Estimates, from a fitted model

For each compound: ML-estimated band gap [eV]; ML-estimated incompressibility [GPa]; ML-estimated mean atomic volume [Å³]; ML-estimated fusion temperature [K]; ML-estimated formation enthalpy [eV/atom]
Hf0.05Re2.95Se4Cl: 1.48 28.9 23.0 1194 -0.54
BiMn0.9Co0.1SbO6: 1.75 125 12.35 1374 -1.61
CsAlSn2S6: 2.81 22.5 27.2 1100 -0.96
CsGa1.75Al0.25AgSe4: 2.09 28.4 28.9 1068 -0.87
EuTaCuS3: 0.98 69 19.78 1496 -1.42
K3TmAl2Sn2S10: 2.65 24.0 26.1 1141 -1.31
MgPrCuS3 (Pnma): 2.21 67 19.82 1428 -1.63
YbCs6AsS5I4: 2.18 14.5 40.0 920 -1.45